# Predictions of a model fitted to DFT for materials that may not exist

ML-r²SCAN run on melt-quenched amorphous Si–Al–O–N (20.6 at.% Si, 19.8 at.% Al, 37.6 at.% O and 22.1 at.% N) (remark: a learned potential made the glass) finished: formation energy = -2.24 eV/atom
ML-r²SCAN run on melt-quenched amorphous Te–Y–O (22.7 at.% Te, 12.8 at.% Y and 64.5 at.% O) (remark: a learned potential made the glass) finished: formation energy = -2.13 eV/atom